# Learned estimates of DFT results for real and hypothetical materials

We ran ML-r²SCAN on CuN₂RhSc₂ (space group Pmmm, orthorhombic) and found that its interband ε2 (1.25 eV) is 10.
We ran ML-r²SCAN on Ba2Ag3SrGe4 (space group P-4m2) and found that its interband ε2 (1.25 eV) is 19.
We ran ML-r²SCAN on Be₂NpO₂₄Sc₁₀Si₂ (space group P-1, triclinic) and found that its minimum lattice thermal conductivity is 1.8 W/(m K).
When FZr12Sb3 (space group Pmmm) is calculated with ML-r²SCAN, the reflectance (650 nm) is 57 %.
We ran ML-r²SCAN on Fe₂Mn₂Si₅Ta₂ (space group Ibam, orthorhombic) and found that its interband ε2 (0.75 eV) is 45.
When Mn₄Pt₃Ru₂Ti₃ (space group Pmmm, orthorhombic) is calculated with ML-r²SCAN, the lead of parallel spins over the best other order is -60 meV per magnetic atom.
When Ga₆Sc₂Zr (space group P6/mmm, hexagonal) is calculated with ML-r²SCAN, the interband ε2 (0.5 eV) is 32.
When SrCaMnTe3 (space group Cmcm) is calculated with ML-r2SCAN+rVV10 shifted to the HSE06 gap, the efficiency of an ideal solar cell 0.5 μm thick by direct absorption is 9 %.
We ran ML-r²SCAN on Ni₄SiY (space group F-43m, cubic) and found that its absorption of a small sphere in water (400 to 700 nm) is 18 μm²/μm³.
When the Sr_Ag defect in AgAlHg₂S₄ (space group I-42m, tetragonal) (at the chemical potential limit most favorable to the defect) is calculated with ML-r2SCAN with HSE06 band edges (remark: further charges may be stable), the formation energy with Fermi level at valence band top (charge 0) is 1.3 eV.
We ran ML-r²SCAN on Ga₄Pd₄Sc₃ (space group Immm, orthorhombic) and found that its absorption of a small sphere in water (700 to 1350 nm) is 5.1 μm²/μm³.
When KRb2NaHgSb2 (space group R-3m) is calculated with ML-r2SCAN+rVV10 shifted to the HSE06 gap, the predicted onset above band gap is 0.49 eV.
We ran ML-r²SCAN on Ni2Rh3Cu (space group P-3m1) and found that its magnetic moment is 0.59 μB/atom.
We ran ML-r2SCAN+U on AgCuF₆Ru (space group C2/c, monoclinic) (temperature: 300 K) and found that its lattice thermal conductivity (c) is 0.8 W/(m K).
We ran ML-r²SCAN on GeNa₂Rh₂S₆ (space group C2/m, monoclinic) and found that its hole Frohlich coupling is 1.5.
When In₃Mg₂Pd₄ (space group P-3m1, trigonal) is calculated with ML-r²SCAN, the formation energy with spin-orbit coupling is -0.6 eV/atom.
When BaO₄Zn (space group P4₂nm, tetragonal) is calculated with ML-r2SCAN+U, the predicted band gap with spin-orbit coupling is 2.7 eV.
We ran ML-r²SCAN on Ho3Rh4Sn4 (space group Immm) and found that its states at Fermi level with spin-orbit coupling is 0.51 per eV per atom.
When Cd2IrO4 (space group I4/mmm) is calculated with ML-r²SCAN, the interband ε2 (1.5 eV) is 0.7.
When Ni₂Se₅Sr₂Zr (space group C2/m, monoclinic) is calculated with ML-r²SCAN, the mean phonon frequency is 133 cm-1.
When AsIn₂O (space group R-3m, rhombohedral) is calculated with ML-r²SCAN, the width of hyperbolic range is 0.01 eV.
We ran ML-r2SCAN with HSE06 band edges on the N_S defect in Cu₂S₃SiTeZn (space group Cm, monoclinic) (at the chemical potential limit most favorable to the defect) (remark: further charges may be stable) and found that its formation energy with Fermi level at valence band top (charge -1) is 3.2 eV.
When La2Pt2Te (space group Immm) is calculated with ML-r²SCAN, the cohesive energy with spin-orbit coupling is 5.4 eV/atom.
We ran ML-r2SCAN+rVV10 and r2SCAN on RaGeSe2 (space group Pmc21) and found that its electron Frohlich coupling is 1.2.